tetragonal TaNi2(001)/cubic MgO(100) contact, lattice match 2 by ML-r2SCAN+rVV10 with HSE06 band edges (remark: this method failed a lab check) → ΦBn 3.18 eV
largely disordered Cd on amorphous HfO2 by ML-r2SCAN (remark: a learned potential made the glass; this method failed a lab check) → WF_eff 3.93 eV
Ga0.4375In0.5625As/Ga0.25Al0.75As heterojunction grown on In0.5625Ga0.4375As(001) by ML-HSE06 with spin–orbit coupling (remark: this method failed a lab check) → conduction band discontinuity ΔEc (positive if higher in the second layer) 0.73 eV
a-B17Fe79W4 by ML-r2SCAN (remark: a learned potential made the glass) → ρ 8.10 g/cm³
Cu3CoCr8Te16 [P-4m2] by ML-HSE06 → predicted bandgap 0.00 eV
Y(0001) on Si-ended CoSi(111) (FeSi structure) by ML-r2SCAN+rVV10 (remark: this method failed a lab check) → W_sep 3.82 J m-2
Ba3TiS5 [I4/mcm], (110) slab, from the bulk band edges by ML-r2SCAN+rVV10 → ionisation energy 4.71 eV
Dy3Y5O12 [I-43m] by ML-r2SCAN (remark: without LO-TO splitting) → highest-frequency Γ mode without LO–TO splitting 630 cm⁻¹
amorphous Si74Zr14Ge12 oxide by ML-r2SCAN+rVV10 (remark: a learned potential made the glass) → ρ 2.73 g/cm³
Cs13Hf6NbO5F38 [Ia-3] by ML-r2SCAN → r2SCAN electronic dielectric constant 2.20
RbZr5ON5 [P21/m] by ML-r2SCAN → ωp 3.30 eV
NbPbWSe4 [Amm2], (111) slab by ML-r2SCAN+rVV10 → electron work function 4.50 eV